# Values estimated by a neural network

Formula & Space group & Functional & Resistivity ρ at 300 K [μΩ·cm] \\
\hline
Mg4IrAg & C2/m & ML-r2SCAN & 9.5 \\
AlPb$_{2}$SiTe$_{4}$ & No. 166 & ML-r2SCAN & 99 \\
In14Ga4Cu3Rh6 & P1 & ML-r2SCAN & 42.1 \\
C$_{3}$CsSi & No. 164 & ML-r2SCAN & 15.8 \\
Ga$_{9}$Mg$_{2}$Sn & No. 123 & ML-r2SCAN & 13.9 \\
Co$_{4}$In$_{17}$Nd$_{2}$Zn & No. 187 & ML-r2SCAN & 43.2 \\
CuNi$_{2}$Sn$_{3}$Zr$_{3}$ & No. 156 & ML-r2SCAN & 64 \\
Mg$_{4}$NaTi & No. 51 & ML-r2SCAN & 40.4 \\
Sn$_{2}$YZn$_{3}$ & No. 191 & ML-r2SCAN & 29.3 \\
La$_{5}$Sn$_{4}$ & No. 64 & ML-r2SCAN & 151 \\
Hf8TiMnN10 & R-3m & ML-r2SCAN & 45.5 \\
C$_{2}$Ta$_{3}$ & No. 166 & ML-r2SCAN & 13.3 \\
BiCa$_{3}$S$_{2}$ & No. 166 & ML-r2SCAN & 39.8 \\
Si2Ga2C & P63/mmc & ML-r2SCAN & 25.0 \\
MnNiSn & F-43m & ML-r2SCAN & 10.2 \\
Ta6CN2 & P312 & ML-r2SCAN & 37.8 \\
Ge$_{2}$Mn$_{7}$Rb & No. 148 & ML-r2SCAN & 109 \\
YHf2Sb & P-421m & ML-r2SCAN & 112 \\
InPd$_{6}$Y & No. 123 & ML-r2SCAN & 15.2 \\
C$_{9}$Nb$_{6}$TaTi$_{2}$ & No. 95 & ML-PBEsol & 24.0 \\
B$_{3}$Fe$_{4}$ & No. 15 & ML-PBEsol & 41.3 \\
HoCoAl4Si2 & P4/mmm & ML-r2SCAN & 22.4 \\
Sn7LaPd8 & Pm-3m & ML-PBEsol & 36.8 \\
Nb$_{2}$SbY$_{2}$ & No. 136 & ML-r2SCAN & 95 \\
AlBa$_{4}$Cu & No. 97 & ML-r2SCAN & 127 \\
FeNi$_{6}$V & No. 123 & ML-r2SCAN & 21.6 \\
Ag$_{2}$FPd & No. 225 & ML-r2SCAN & 12.8 \\
Y2LuZr2Rh5 & I4/mmm & ML-r2SCAN & 13.8 \\
N$_{2}$Nb$_{3}$ & No. 167 & ML-r2SCAN & 50 \\
AlPtZn & No. 189 & ML-r2SCAN & 14.5 \\
CaSb$_{7}$Te$_{13}$Y$_{19}$ & No. 69 & ML-r2SCAN & 33.4 \\
Pd2TiAl & Fm-3m & ML-r2SCAN & 85 \\